Approximate values: calculated results with some random noise added.

In the case of SnS2 on MoSeS, the conduction band offset (SnS$_{2}$ relative to MoSeS) from approximate r²SCAN+rVV10 with HSE06 band edges is about -0.65 eV.
Question: For BiClTe/SnS$_{2}$ bilayer, what is the conduction band offset (BiClTe relative to SnS$_{2}$) in approximate r²SCAN+rVV10 with HSE06 band edges? Answer: about 0.51 eV.
This section concerns LaOI on SnS, whose conduction band offset (LaOI relative to SnS) in approximate r²SCAN+rVV10 with HSE06 band edges is about 0.3 eV.
For reference, the approximate r²SCAN+rVV10 with HSE06 band edges conduction band offset (Mo$_{0.5}$W$_{0.5}$Te$_{2}$ relative to PtTeSe) for Mo0.5W0.5Te2 on PtTeSe is 0.68 eV.
Density functional theory with approximate r²SCAN+rVV10 with HSE06 band edges puts the conduction band offset (InSe relative to SnS$_{2}$) for InSe on SnS2 at about 0.46 eV.
Approximate r²SCAN+rVV10 with HSE06 band edges predicts the conduction band offset (ZrSe$_{2}$ relative to HfSe$_{2}$) for ZrSe2 on HfSe2 to be -0.29 eV.
We consider CdCl$_{2}$/SrFI bilayer, for which the approximate r²SCAN+rVV10 with HSE06 band edges conduction band offset (CdCl$_{2}$ relative to SrFI) is -1.1 eV.
In the case of ZrNCl on BiClTe, the conduction band offset (ZrNCl relative to BiClTe) from approximate r²SCAN+rVV10 with HSE06 band edges is 0.08 eV.
